Q: What does ML-r2SCAN give for a neutral Se vacancy defect (Vac_Se) in Ca2YbHg2As2Se2 (R-3m)?
A: The change in net spin moment caused by a single vacancy is 0.000 μ_B.

Q: What does ML-r2SCAN give for Ac5B4N9 (Pbcm)?
A: The Poisson coefficient is 0.284.

Task: estimate the ML-r2SCAN result for Y2AgAu (Fm-3m).
Answer: absorptive part of the interband relative permittivity at 5 eV 6.48

Task: estimate the ML-r2SCAN+rVV10 result for Y2CoSb3 (Pnma).
Answer: ferromagnetic stabilization energy relative to the lowest competing magnetic order -7 meV per magnetic atom

Q: What does ML-r2SCAN give for MnZn2CuAgAu13 (I-42m)?
A: The solar energy absorption of an opaque layer is 24.3 %.

Q: What does ML-r2SCAN give for La2Pt4Al3Ge (P-4m2)?
A: The elastic stiffness constant C44 is 41.6 GPa.

Q: What does ML-r2SCAN give for La2S5 (P42/mnm)?
A: The vibrational free energy at 100 K is 31.1 meV per atom.

Task: estimate the ML-r2SCAN result for Ca3LaZrPd2 (I4_1/acd).
Answer: spectral reflectance R(λ) at 550 nm 56.0 %

Q: What does ML-r2SCAN+rVV10 give for PdAgCr2Se4 (I-42m)?
A: The dip reflectance is 25.6 %.

Task: estimate the ML-r2SCAN with HSE06 band edges result for a Rb vacancy defect (Vac_Rb) in Rb9In4As7 (P-1) (remark: further charges may be stable).
Answer: acceptor level (0/−) below E_c 0.88 eV

Task: estimate the ML-r2SCAN result for K2WAs2O9 (P2_1/c).
Answer: n-type DOS effective mass 6.2 mₑ

Task: estimate the ML-r2SCAN+rVV10 and PBEsol+U result for Be4MnTe5 (I-4).
Answer: maximum effective transverse piezoelectric coefficient e_31,f 0.122 C m⁻²